Estimates from a network trained on simulations (not first-principles results)

[ML-DFT-r2SCAN] Sr5Au4Sn [R-3, no. 148]: CIELAB lightness = 78
[ML-DFT-r2SCAN] Zr2Sc10Zn2Ag8Sn [P4/mmm]: Young modulus = 97 GPa